Compound & Symmetry & System & Functional & Remark & E$_f$(q = +1, E$_F$ = E$_{VBM}$) [eV] \\
\hline
rhombohedral TlInTe$_2$ & R3m & chlorine atom occupying a tellurium lattice site (Cl$_{\mathrm{Te}}$), Δμ at the growth limit of lowest defect ΔH$_f$ & ML-r²SCAN+rVV10 with HSE06 band edges & further charges may be stable & 0.21 \\
trigonal CaCu$_2$S$_2$ & P-3m1 & phosphorus atom occupying a sulfur lattice site (P$_{\mathrm{S}}$), Δμ at the growth limit of lowest defect ΔH$_f$ & ML-r²SCAN with HSE06 band edges & further charges may be stable & 2.07 \\
monoclinic Sr$_2$AlGaGeAs$_3$ & C2/c & arsenic self-interstitial (As$_{\mathrm{i}}$), Δμ at the growth limit of lowest defect ΔH$_f$ & ML-r²SCAN+rVV10 with HSE06 band edges & further charges may be stable & 1.41 \\
K2Co3S4 & Fmmm & interstitial S, in the growth that favours it most & ML-r²SCAN+rVV10 with HSE06 band edges & further charges may be stable & 1.01 \\
C & Fd-3m & N on C's site, in the growth that favours it most & ML-r²SCAN with HSE06 band edges & further charges may be stable & 1.64 \\
tetragonal AgCuHgSiSe$_4$ & I-4 & phosphorus atom occupying a silicon lattice site (P$_{\mathrm{Si}}$), Δμ at the growth limit of lowest defect ΔH$_f$ & ML-r²SCAN with HSE06 band edges & further charges may be stable & 0.38 \\
TiS2 & P-3m1 & Mn on Ti's site, in the growth that favours it most & ML-r²SCAN+rVV10 with HSE06 band edges & further charges may be stable & 0.48 \\
ZnAl2S4 & Fd-3m & interstitial H, in the growth that favours it most & ML-r²SCAN with HSE06 band edges & further charges may be stable & 0.26 \\
Mg2CdZnSe4 & I-42m & Cl on Se's site, in the growth that favours it most & ML-r²SCAN+rVV10 with HSE06 band edges & further charges may be stable & -1.05 \\
CuAl3P2Te2 & P-4m2 & P vacancy, in the growth that favours it most & ML-r²SCAN+rVV10 with HSE06 band edges & further charges may be stable & 2.55 \\
NASICON-type NaHf$_2$(AsO$_4$)$_3$ & - & promethium atom occupying a sodium lattice site (Pm$_{\mathrm{Na}}$), Δμ at the growth limit of lowest defect ΔH$_f$ & ML-r²SCAN with HSE06 band edges & further charges may be stable & -0.58 \\
orthorhombic CuInZrSe$_3$ & Cmcm & tin atom occupying an indium lattice site (Sn$_{\mathrm{In}}$), Δμ at the growth limit of lowest defect ΔH$_f$ & ML-r²SCAN with HSE06 band edges & further charges may be stable & -0.07 \\